Machine-learning estimates (not calculations).

When a TlI(010) [Cmcm]/Ba5Ta4O15(0001) [P-3m1] heterostructure is calculated with ML-r2SCAN+rVV10 with HSE06 band edges, the valence-band edge of TlI above that of Ba5Ta4O15 is 1.77 eV.
When Pnnm InS(010) on Pnma CsPbBr3(010) is calculated with ML-r2SCAN+rVV10 with HSE06 band edges, the valence-band edge of InS above that of CsPbBr3 is -0.39 eV.
When C2/m BaBiO3(10-1) on Fd-3m Ge(100) is calculated with ML-r2SCAN+rVV10 with HSE06 band edges, the valence-band edge of BaBiO3 above that of Ge is -0.72 eV.
When a BaSnF6(10-10) [R-3]/PbTi3O7(100) [P21/m] heterostructure is calculated with ML-r2SCAN+rVV10 with HSE06 band edges, the valence-band edge of BaSnF6 above that of PbTi3O7 is -4.94 eV.
We ran ML-r2SCAN+rVV10 with HSE06 band edges on a PtS(110) [P42/mmc]/Si(100) [Fd-3m] heterostructure and found that its valence-band edge of PtS above that of Si is -0.36 eV.
When a SrWO4(001) [I41/a]/NaErS2(10-14) [R-3m] heterostructure is calculated with ML-r2SCAN+rVV10 with HSE06 band edges (remark: 4f levels left out), the valence-band edge of SrWO4 above that of NaErS2 is -2.80 eV.
We ran ML-r2SCAN+rVV10 with HSE06 band edges on a BaTiO3(010) [Amm2]/CsAgO(110) [I4/m] heterostructure and found that its valence-band edge of BaTiO3 above that of CsAgO is -1.42 eV.
We ran ML-r2SCAN+rVV10 with HSE06 band edges on a CaB2O4(001) [Pbcn]/BaTiO3(100) [P4mm] heterostructure and found that its valence-band edge of CaB2O4 above that of BaTiO3 is -0.45 eV.
We ran ML-r2SCAN+rVV10 with HSE06 band edges on a NaCl(100) [Fm-3m]/SrAu2O4(110) [I41/a] heterostructure and found that its valence-band edge of NaCl above that of SrAu2O4 is -1.48 eV.
When a CuAlS2(110) [I-42d]/RuTe2(100) [Pa-3] heterostructure is calculated with ML-r2SCAN+rVV10 with HSE06 band edges, the valence-band edge of CuAlS2 above that of RuTe2 is -0.11 eV.
When a SrMnO3(110) [Pm-3m]/WSe2(0001) [P63/mmc] heterostructure is calculated with ML-r2SCAN+rVV10 with HSE06 band edges, the valence-band edge of SrMnO3 above that of WSe2 is -1.64 eV.
We ran ML-r2SCAN+rVV10 with HSE06 band edges on a FeP2(010) [Pnnm]/ZnSe(110) [F-43m] heterostructure and found that its valence-band edge of FeP2 above that of ZnSe is 0.08 eV.
When a C(100) [Fd-3m]/SrO(100) [Fm-3m] heterostructure is calculated with ML-r2SCAN+rVV10 with HSE06 band edges, the valence-band edge of C above that of SrO is -0.49 eV.
We ran ML-r2SCAN+rVV10 with HSE06 band edges on a SnSe(010) [Cmcm]/MoTe2(0001) [P63/mmc] heterostructure and found that its valence-band edge of SnSe above that of MoTe2 is 0.70 eV.
When F-43m SiGe(110) on Pm-3m Ca3BiN(100) is calculated with ML-r2SCAN+rVV10 with HSE06 band edges, the valence-band edge of SiGe above that of Ca3BiN is -0.31 eV.
When a NaN3(01-12) [R-3m]/AgGaS2(101) [I-42d] heterostructure is calculated with ML-r2SCAN+rVV10 with HSE06 band edges, the valence-band edge of NaN3 above that of AgGaS2 is -1.12 eV.
We ran ML-r2SCAN+rVV10 with HSE06 band edges on a PbBrF(001) [P4/nmm]/CdS(100) [F-43m] heterostructure and found that its valence-band edge of PbBrF above that of CdS is -1.33 eV.
We ran ML-r2SCAN+rVV10 with HSE06 band edges on a ZnWO4(010) [P2/c]/BiNbO4(110) [Pnna] heterostructure and found that its valence-band edge of ZnWO4 above that of BiNbO4 is -0.25 eV.
We ran ML-r2SCAN+rVV10 with HSE06 band edges on P42/mnm GeO2(110) on R-3m ScAlCO(01-12) and found that its valence-band edge of GeO2 above that of ScAlCO is -3.63 eV.
We ran ML-r2SCAN+rVV10 with HSE06 band edges on a La2Si2O7(011) [P21/c]/GaP(110) [F-43m] heterostructure, fit 2 and found that its valence-band edge of La2Si2O7 above that of GaP is -2.16 eV.
We ran ML-r2SCAN+rVV10 with HSE06 band edges on a Bi2GeTe4(0001) [R-3m]/Se(10-10) [P3121] heterostructure and found that its valence-band edge of Bi2GeTe4 above that of Se is 0.19 eV.
When a CaPdF6(01-12) [R-3]/Al4C3(0001) [R-3m] heterostructure is calculated with ML-r2SCAN+rVV10 with HSE06 band edges, the valence-band edge of CaPdF6 above that of Al4C3 is -2.99 eV.
When a TeO2(101) [P41212]/BAs(110) [F-43m] heterostructure is calculated with ML-r2SCAN+rVV10 with HSE06 band edges, the valence-band edge of TeO2 above that of BAs is -2.37 eV.
When an AlInAs2(112) [P-4m2] [zincblende (110)]/Bi4Ge3O12(110) [I-43d] heterostructure is calculated with ML-r2SCAN+rVV10 with HSE06 band edges, the valence-band edge of AlInAs2 above that of Bi4Ge3O12 is 2.25 eV.